Estimates, from a fitted model

Summary
Ba2As2O5
ML-estimated C12: 40 gigapascals